Approximate values from a learned model for possibly hypothetical materials (not simulated directly)

When Sn5Mn [P-62m, no. 189] is calculated with ML-r2SCAN meta-GGA, the density of electronic states at εF is 0.523 per eV per atom.
We ran ML-r2SCAN meta-GGA on Zr6ScN9 [P6_3/mmc, no. 194] and found that its Fröhlich electron-phonon coupling parameter for holes is 1.11.